Estimated by a model fitted to DFT

ML-predicted HSE06 run on 4H-SiC, complex of Mg substituting for Si and an extra, interstitial N atom finished: binding energy for Mg_Si(-1) + N_i(+1) → Mg_Si–N_i(0) = 2.12 eV
ML-estimated r2SCAN run on monoclinic HfO2, Cu atom at an interstitial site carrying total charge 0 finished: diffusion barrier = 1.92 eV
ML-estimated HSE06 run on alpha-quartz SiO2 (P3221), vacant Si site paired with the F interstitial at nearest-neighbour distance finished: stabilization energy of the pair in v_Si(0) + F_i(+1) → v_Si–F_i(+1) = 2.89 eV